Surrogate-model predictions for possibly hypothetical materials

Within ML-r2SCAN+rVV10, cubic P1 Se1 (Fm-3m, no. 225) is found to have a ⟨ωph⟩ of 166 cm^-1.
Within ML-r2SCAN+rVV10, monoclinic Ca1 Cl6 Tc1 (C2/m, no. 12) is found to have a ΔHf (incl. SOC) of -1.7 eV per atom.